At the ML-r2SCAN level, the BeTe(001)/VRh3 interface shows an interface energy of 0.85 J/m².
At the ML-r2SCAN level, HfRu on AlGaN2(0001) shows an interface energy of 1.73 J/m².